A fitted model's guesses for known or invented materials (not simulated directly).

ML-DFT (r2SCAN) predicts that amorphous Mg66Fe21Ta13 oxide (remark: a learned potential made the glass) has a static k value of 13.3.
ML-DFT (r2SCAN) gives SiO2-B2O3-MgO-GeO2 glass (molar ratio 78.9:5.3:8.4:7.4) (remark: a learned potential made the glass) a static k value of 4.26.
ML-DFT (r2SCAN) gives Si0.6La0.33Zr0.07O0.73N0.73 glass (remark: a learned potential made the glass) a static k value of 15.5.
ML-DFT (r2SCAN) predicts that amorphous In51Hf30Zn19 oxide (remark: a learned potential made the glass) has a static k value of 17.1.
ML-DFT (r2SCAN) gives S50Si32Se18 glass (remark: a learned potential made the glass) a static k value of 4.85.
ML-DFT (r2SCAN) predicts that amorphous Mg64Co36 oxide (remark: a learned potential made the glass) has a static k value of 11.7.
ML-DFT (r2SCAN) gives Ti0.66Al0.34O1.38N0.3 glass (remark: a learned potential made the glass) a static k value of 23.0.
ML-DFT (r2SCAN) gives amorphous Ga47As15Se38 (remark: a learned potential made the glass) a static k value of 13.7.
ML-DFT (r2SCAN) gives SnO2-GeO2-In2O3 glass (molar ratio 69.5:23.5:7) (remark: a learned potential made the glass) a static k value of 13.7.
ML-DFT (r2SCAN) gives In2O3-SnO2-TiO2 glass (molar ratio 26.6:48.1:25.3) (remark: a learned potential made the glass) a static k value of 17.2.
ML-DFT (r2SCAN) predicts that Y2O3-Al2O3-B2O3-SiO2 glass (molar ratio 39.7:18.1:14.7:27.6) (remark: a learned potential made the glass) has a static k value of 11.5.
ML-DFT (r2SCAN) gives Al2O3-ZrO2-HfO2 glass (molar ratio 29:37.4:33.5) (remark: a learned potential made the glass) a static k value of 15.8.
ML-DFT (r2SCAN) predicts that amorphous P18S63Te19 (remark: a learned potential made the glass) has a static k value of 11.2.
ML-DFT (r2SCAN) gives Nb54N36H10 glass (ρ = 2.975 g/cm³) (remark: a learned potential made the glass) a static k value of 16.0.
ML-DFT (r2SCAN) gives GeO2-SnO2-MgO glass (molar ratio 46:38:16) (remark: a learned potential made the glass) a static k value of 10.9.
ML-DFT (r2SCAN) gives amorphous Zr78Nb22 oxide (remark: a learned potential made the glass) a static k value of 24.2.
ML-DFT (r2SCAN) predicts that B2O3-SiO2-Li2O glass (molar ratio 38.6:57.1:4.3) (remark: a learned potential made the glass) has a static k value of 3.84.
ML-DFT (r2SCAN) predicts that amorphous Ti45Ta41Al14 oxide (remark: a learned potential made the glass) has a static k value of 20.3.
ML-DFT (r2SCAN) predicts that Ga0.67In0.22Sn0.11O1.555 glass (remark: a learned potential made the glass) has a static k value of 12.9.
ML-DFT (r2SCAN) predicts that TiO2-doped HfO2 glass (19 mol% TiO2) (remark: a learned potential made the glass) has a static k value of 20.8.
ML-DFT (r2SCAN) predicts that Y2O3-SiO2-Al2O3 glass (molar ratio 41.8:50.7:7.5) (remark: a learned potential made the glass) has a static k value of 12.3.
ML-DFT (r2SCAN) gives Si0.46Al0.45Zr0.09O1.04N0.49 glass (remark: a learned potential made the glass) a static k value of 8.7.
ML-DFT (r2SCAN) gives S53Ge25Al22 glass (remark: a learned potential made the glass) a static k value of 12.3.
ML-DFT (r2SCAN) predicts that amorphous Al51Sr32W17 oxide (remark: a learned potential made the glass) has a static k value of 9.8.